AgCdF3 possesses an ML-estimated elastic stiffness constant C44 of 13 GPa.
Ag6Zn3Sr4Ge5Se20 possesses an ML-estimated melting temperature of 1091 K.
Cs2Sn0.73Al0.27I5.89 [Fm-3m, No. 225] possesses an ML-estimated highest zone-center phonon frequency of 217 cm⁻¹.
Zn0.79Cd0.21S (P63mc) possesses an ML-estimated effective electron mass of 0.183 m₀.